Rough figures, taken from calculations and perturbed at random.

Property: work per unit area to rigidly separate the interface; system: 1L-InSe contacted by NiSi₂(111); approximate r²SCAN+rVV10 value: 0.28 J/m².
In the case of 1L-TiS₃ contacted by HfN(100) (remark: the sheet didn't stay whole), the work per unit area to rigidly separate the interface from approximate r²SCAN+rVV10 is about 4.51 J/m².
Applied to monolayer HfS2 on Sn(101), approximate r²SCAN+rVV10 gives the work per unit area to rigidly separate the interface as about 0.52 J/m².
The approximate r²SCAN result for the unrelaxed W_ad of crystalline NbTiC2 on amorphous ZrO2 with 7 O/nm² between them (remark: a learned potential made the glass) is about 2.7 J/m².
Approximate r²SCAN+rVV10 work per unit area to rigidly separate the interface for monolayer SnSe2 on Rh(111) (remark: the sheet didn't stay whole): 4.58 J/m².
The approximate r²SCAN value of the unrelaxed W_ad for the ZrO₂/crystalline Nb₃WC₄ interface, with 4.5 interfacial O atoms per nm² (remark: a learned potential made the glass) is 3.6 J/m².
For a system consisting of the HfSiO₄/Ta₃Mo interface (remark: a learned potential made the glass), the approximate r²SCAN unrelaxed W_ad is about 2.15 J/m².
Approximate r²SCAN predicts the unrelaxed W_ad for the HfO₂/crystalline Al₃V interface, with 4.5 interfacial O atoms per nm² (remark: a learned potential made the glass) to be 2.27 J/m².
Property: unrelaxed W_ad; system: crystalline Ti3YN4 on amorphous HfO2 with 4.5 O/nm² between them (remark: a learned potential made the glass); approximate r²SCAN value: about 4.4 J/m².
Approximate r²SCAN+rVV10 predicts the work per unit area to rigidly separate the interface for monolayer Bi2Se3 on Al(111) to be about 0.94 J/m².
Approximate r²SCAN puts the unrelaxed W_ad for Cd3W on amorphous SiO2 (remark: a learned potential made the glass) at about 0.0 J/m².
Our approximate r²SCAN+rVV10 estimate of the work per unit area to rigidly separate the interface for 1L-WSe₂ contacted by Hf(0001) is about 1.36 J/m².
With approximate r²SCAN, the unrelaxed W_ad for the HfSiO₄/largely disordered LaNb interface, with 2 interfacial O atoms per nm² (remark: a learned potential made the glass) is about 3.55 J/m².
Method: approximate r²SCAN+rVV10; property: work per unit area to rigidly separate the interface; structure: 1L-ZrNCl contacted by Al(111); value: 0.8 J/m².
